ML-r2SCAN gives O6N4(10-2) surface in No. 136 an ionization energy of 7.85 eV.
ML-r2SCAN gives Yb3ScFe2O9(010) surface in No. 15 an ionization energy of 5.25 eV.
ML-r2SCAN gives the (111) surface of Y3AuO6 in Cmmm an ionization energy of 5.78 eV.
ML-r2SCAN gives CaSi2S5(111) surface in No. 64 an ionization energy of 6.23 eV.
ML-r2SCAN+rVV10 gives K4HfS4(101) surface in No. 137 an ionization energy of 4.32 eV.
ML-r2SCAN+U predicts that the (101) surface of Pb3GeO8 in C222 has an ionization energy of 7.27 eV.
ML-r2SCAN gives Ag2MgGeTe2Se2(100) surface in No. 5 an ionization energy of 5.19 eV.
ML-r2SCAN gives AgBiP2Se6(0001) surface in No. 157 an ionization energy of 5.74 eV.
ML-r2SCAN+rVV10 gives the (102) surface of CaCdZn2Te4 in I-42m an ionization energy of 5.53 eV.
ML-r2SCAN predicts that GeSe(100) surface in No. 57 has an ionization energy of 5.02 eV.
ML-r2SCAN+rVV10 gives C16H8Cl2N2O2S2(01-2) surface in No. 2 an ionization energy of 5.69 eV.
ML-r2SCAN predicts that the (21-34) surface of Gd3LaO6 in R-3 has an ionization energy of 4.22 eV.
ML-r2SCAN gives the (100) surface of Sc2VO5 in C2/c an ionization energy of 4.01 eV.
ML-r2SCAN predicts that CsBaHgSb(101) surface in No. 129 has an ionization energy of 2.77 eV.
ML-r2SCAN predicts that Bi2SeO6(131) surface in No. 64 has an ionization energy of 6.75 eV.
ML-r2SCAN+U+rVV10 predicts that the (110) surface of Cu2Al2O5 in Pna21 has an ionization energy of 5.72 eV.